Predictions of a model fitted to DFT (not calculations).

[ML-r²SCAN with HSE06 band edges] ScAu/Ge(001) interface (remark: this method failed a lab check): ΦBn = 0.25 eV
[ML-r²SCAN] AuMg6Zn2 (space group #164): formation energy per atom = -0.16 eV per atom
[ML-r²SCAN+rVV10] amorphous Y47La40In13 (remark: a learned potential made the glass): formation energy = -0.09 eV per atom
[ML-r²SCAN+rVV10] a-Ta60H35N5 (density 2.428 g/cm³) (remark: a learned potential made the glass): formation energy = -0.02 eV per atom
[ML-r²SCAN with hybrid band edges] ZnMgO2/monolayer MoS2 stack (remark: a learned potential made the glass; this method failed a lab check): CBO (ZnMgO2 relative to MoS2) = 1.66 eV
[ML-r²SCAN with HSE06's shift] a-Al2O3-HfO2-TiO2 (molar ratio 22.7:40.5:36.8) (remark: a learned potential made the glass; this method failed a lab check): estimated Tauc gap energy ET = 4.30 eV
[ML-r²SCAN] Ca5Mg3Mn5Sn2Au10 (space group I-4m2): estimated bandgap = 0.00 eV
[ML-r²SCAN with HSE06 band edges] SZn (space group #216), Eu-for-Zn substitution (Eu(Zn)) (remark: further charges may be stable): trap level Et − Ev (+/0) = 1.08 eV
[ML-r²SCAN] Pd2Pt7CuSb2 (space group Cmmm): intraband plasma frequency = 3.90 eV
[ML-r²SCAN] La2O7Sn2(001) slab (space group #2): surface formation energy = 0.82 J m⁻²
[ML-HSE06] amorphous As87In10Ti3 oxynitride with 24% N (remark: a learned potential made the glass): estimated bandgap with tail states = 3.23 eV
[ML-HSE06] SrSc2TiS6 (space group P-31m), (0001) surface, from the bulk band edges: IP = 3.70 eV
[ML-HSE06 with spin–orbit coupling] Si0.46875Ge0.53125/Si0.8125Ge0.1875 on Si0.5Ge0.5(001) (remark: this method failed a lab check): valence band discontinuity ΔEv (positive if higher in Si0.46875Ge0.53125) = 0.21 eV
[ML-r²SCAN] Ga2Mg3Pt9Rb6S21 (space group #1): average electron effective mass = 1.58 m_0
[ML-HSE06] Zn3In2SeS5 (space group R3): ion-clamped dielectric constant = 5.44
[ML-HSE06 with spin-orbit coupling where it matters, over all directions] SSe4Zn5 (space group #160), carriers: both: average electron effective mass = 0.163 m_0
[ML-r²SCAN] LiLa4AuO8 (space group Cmmm): average electron effective mass = 1.18 m_0
[ML-r²SCAN+rVV10] K2SeTe7Y6(010) slab (space group #35): work function = 1.61 eV
[ML-r²SCAN] Rb3VO4 (space group Pnma): ion-clamped dielectric constant = 2.72
[ML-r²SCAN] Ta4V3 (space group #191): bulk modulus K = 199 GPa
[ML-r²SCAN+rVV10] a-ZrO2-Nb2O5-HfO2-SrO (molar ratio 41.1:14.3:25.1:19.4) (remark: a learned potential made the glass): volumetric mass density = 5.88 g/cm^3
[ML-r²SCAN] Ca13Nb3O36Si8(-111) slab (space group #1), from the bulk band edges: IP = 3.42 eV
[ML-HSE06] CaCrF5 (space group #14): ion-clamped dielectric constant = 2.17
[ML-r²SCAN] CdMn2O6U(010) slab (space group #1), from the bulk band edges: IP = 4.98 eV